Machine-learning estimates, not calculations

Task: estimate the estimated hybrid DFT (HSE06) result for the carbon-calcium pair (CO–CaHf) in orthorhombic HfO$_{2}$ (space group Pca2$_{1}$, no. 29).
Answer: complex binding energy for ($\mathrm{C_{O}}$–$\mathrm{Ca_{Hf}}$)[4-] formed from $\mathrm{C_{O}}$[2-] + $\mathrm{Ca_{Hf}}$[2-] (> 0 is attractive) -1.12 eV

Q: What does ML-hybrid DFT (HSE06) give for the germanium-cobalt pair ($\mathrm{Ge_{Mg}}$–$\mathrm{Co_{i}}$) in MgO (remark: shallow levels aren't counted)?
A: The transition level ε(+/3+) measured from the VBM is 3.59 eV.

Q: What does ML-hybrid DFT (HSE06) give for N migration by the interstitial mechanism in SnO2 (space group P42/mnm) (rutile, charge +5)?
A: The migration barrier is 0.99 eV.

Q: What does ML-predicted hybrid DFT (HSE06) give for the aluminum-calcium pair (AlIn–CaIn) in cubic In$_{2}$O$_{3}$?
A: The complex binding energy for ($\mathrm{Al_{In}}$–$\mathrm{Ca_{In}}$)[-] formed from $\mathrm{Al_{In}}$[0] + $\mathrm{Ca_{In}}$[-] (> 0 is attractive) is 0.06 eV.

Q: What does ML-predicted hybrid DFT (HSE06) give for the lithium-rhenium pair (LiGa–ReGa) in GaN (remark: shallow levels aren't counted)?
A: The transition level ε(-/0) measured from the VBM is 2.51 eV.

Task: estimate the ML-estimated hybrid DFT (HSE06) result for the lanthanum-nickel pair ($\mathrm{La_{B}}$–$\mathrm{Ni_{i}}$) in zinc blende BAs.
Answer: complex binding energy for ($\mathrm{La_{B}}$–$\mathrm{Ni_{i}}$)[0] formed from $\mathrm{La_{B}}$[0] + $\mathrm{Ni_{i}}$[0] (> 0 is attractive) 0.17 eV

Task: estimate the ML-estimated hybrid DFT (HSE06) result for the magnesium-strontium pair (MgGa–SrGa) in monoclinic InGaZnO$_{4}$ (space group P2/m, no. 10) (ordered alloy structure).
Answer: complex binding energy for neutral defects (> 0 is attractive) 0.62 eV

Task: estimate the estimated hybrid DFT (HSE06) result for Si on Sc's site next to Zn on Sc's site in cubic Sc2O3 (space group Ia-3).
Answer: complex binding energy for ($\mathrm{Si_{Sc}}$–$\mathrm{Zn_{Sc}}$)[4-] formed from $\mathrm{Si_{Sc}}$[-] + $\mathrm{Zn_{Sc}}$[3-] (> 0 is attractive) 0.13 eV

Q: What does surrogate hybrid DFT (HSE06) give for the phosphorus-silicon pair (PZn–SiTe) in ZnTe (remark: shallow levels aren't counted)?
A: The transition level ε(-/+) measured from the VBM is 0.45 eV.

Task: estimate the estimated hybrid DFT (HSE06) result for the phosphorus-chromium pair ($\mathrm{P_{C}}$–$\mathrm{Cr_{i}}$) in cubic C (space group Fd$\bar{3}$m, no. 227).
Answer: complex binding energy for ($\mathrm{P_{C}}$–$\mathrm{Cr_{i}}$)[0] formed from $\mathrm{P_{C}}$[+] + $\mathrm{Cr_{i}}$[-] (> 0 is attractive) 2.49 eV

Q: What does ML-predicted hybrid DFT (HSE06) give for Ta on Zr's site next to interstitial Cu in monoclinic ZrO2 (space group P21/c)?
A: The complex binding energy for ($\mathrm{Ta_{Zr}}$–$\mathrm{Cu_{i}}$)[-] formed from $\mathrm{Ta_{Zr}}$[0] + $\mathrm{Cu_{i}}$[-] (> 0 is attractive) is 0.38 eV.

Task: estimate the ML-hybrid DFT (HSE06) result for the carbon-hafnium pair (CB–HfB) in hexagonal BN (remark: shallow levels aren't counted).
Answer: transition level ε(-/0) measured from the VBM 4.56 eV

Q: What does surrogate hybrid DFT (HSE06) give for the carbon-cadmium pair (CSi–CdSi) in low quartz (SiO$_{2}$)?
A: The complex binding energy for ($\mathrm{C_{Si}}$–$\mathrm{Cd_{Si}}$)[-] formed from $\mathrm{C_{Si}}$[0] + $\mathrm{Cd_{Si}}$[-] (> 0 is attractive) is 1.24 eV.

Q: What does surrogate hybrid DFT (HSE06) give for Al on C's site next to As on C's site in 4H-SiC (space group P63mc)?
A: The complex binding energy for ($\mathrm{Al_{C}}$–$\mathrm{As_{C}}$)[2+] formed from $\mathrm{Al_{C}}$[+] + $\mathrm{As_{C}}$[+] (> 0 is attractive) is -0.02 eV.

Task: estimate the surrogate DFT (r2SCAN) result for interstitial nitrogen ($\mathrm{N_{i}}$) diffusion in monoclinic Al$_{2}$O$_{3}$ (space group C2/m, no. 12) (θ-phase, q=+3).
Answer: migration barrier 1.21 eV

Q: What does ML-predicted hybrid DFT (HSE06) give for the copper-silicon pair (CuHf–SiZr) in monoclinic ordered Hf$_{0.5}$Zr$_{0.5}$O$_{2}$ (space group Pc, no. 7) (ordered alloy structure)?
A: The complex binding energy for ($\mathrm{Cu_{Hf}}$–$\mathrm{Si_{Zr}}$)[+] formed from $\mathrm{Cu_{Hf}}$[0] + $\mathrm{Si_{Zr}}$[+] (> 0 is attractive) is 0.85 eV.